# Approximate values from a learned model for possibly hypothetical materials

| Formula | Symmetry | Functional | Predicted band gap Eg [eV] |
|---|---|---|---|
| KOsO4 | Pbcn, orthorhombic | ML-r2SCAN+rVV10 | 0.41 |
| TlAgS2 | I-42d | ML-r²SCAN | 0.00 |